crystal	symmetry	case	method	remark	ionisation energy [eV]
In6AgCl3F5	P-1, No. 2	(110) facet	ML-r2SCAN	-	4.98
RaMg5Ti3Ga2N10	C2, No. 5	(001) facet	ML-r2SCAN	-	2.71
BaMnGe2Se4S2	P-1	(-211) surface	ML-r²SCAN+rVV10	-	5.45
AlSiCN	Pmn21	(230) surface	ML-r2SCAN	-	5.22
ordered Na2In0.5Ga1.5BiSb7	Pm, No. 6	(010) facet	ML-r2SCAN	-	4.23
CaZn2O3	Cc, No. 9	(101) facet	ML-r2SCAN	-	4.85
Nd4Fe2O7	C2/m	(101) surface	ML-r²SCAN+U	4f levels left out	3.63
TmAl3C3	P-31m	(0001) surface	ML-r2SCAN	4f levels left out	2.35
TiTaO4	P2_1/c, No. 14	(11-1) facet	ML-r2SCAN	-	4.42
ZnPO2N	Cm, No. 8	(010) facet	ML-r2SCAN	-	6.66
La4Ti3O12	P-1, No. 2	(001) facet	ML-r2SCAN	-	6.02
strontium gallate	P2_1/c, No. 14	(001) facet	ML-r2SCAN	-	5.54
antimony telluride	Pnnm, No. 58	(010) facet	ML-r²SCAN+rVV10	-	4.85
scandium tantalate	C2/c, No. 15	(010) facet	ML-r²SCAN+rVV10	-	8.19
Ca2MgSb2	P1, No. 1	(01-1) facet	ML-r²SCAN+rVV10	-	3.86
TiOBrF	Cmcm	(110) surface	ML-r²SCAN+rVV10	-	7.60
MgBeC	P4/nmm, No. 129	(111) facet	ML-r2SCAN	-	3.27
copper tungstate	P2/c, No. 13	(010) facet	ML-r²SCAN+U+rVV10	-	7.27
LuAl2CON	R-3m, No. 166	(10-14) facet	ML-r2SCAN	-	3.65
Mg2CdSe3	Cmc2_1, No. 36	(110) facet	ML-r²SCAN+rVV10	-	6.52
Mg2NiW2TeO12	P2/c, No. 13	(010) facet	ML-r2SCAN	-	6.94
Cu2ZnO3	Cmc2_1, No. 36	(010) facet	ML-r2SCAN	-	5.50
BiAlSeCl4	I-4	(001) surface	ML-r²SCAN+rVV10	-	7.23
NaCr3Ir2S8	C2/m, No. 12	(11-1) facet	ML-r2SCAN	-	4.72